Properties predicted by machine learning for known or invented materials (not calculations).

According to ML-r2SCAN meta-GGA, La2AgZn4Ga3 (P-4m2) has an elastic shear modulus of 41.7 GPa.

At the ML-r2SCAN meta-GGA level, La3Al2Ga3Sn6Pt9 (I4/m) shows an elastic shear modulus of 35.3 GPa.

At the ML-r2SCAN meta-GGA level, Ga8Al7Ge2AuAs14 (Fmm2, no. 42) shows an elastic shear modulus of 41.3 GPa.

According to ML-r²SCAN+rVV10, SrCeN2 (Pca21, no. 29) has an elastic shear modulus of 42.5 GPa.

According to ML-r2SCAN meta-GGA, Sr2NiN (Cmcm, no. 63) has an elastic shear modulus of 25.4 GPa.

According to ML-r2SCAN meta-GGA, Mg2CuAuSb2 (Pm, no. 6) has an elastic shear modulus of 35.2 GPa.

According to ML-r2SCAN meta-GGA, Hg4S3 (P63/m) has an elastic shear modulus of 10.5 GPa.

According to ML-r2SCAN meta-GGA, Ba5InSi2 (I4/mcm) has an elastic shear modulus of 12.6 GPa.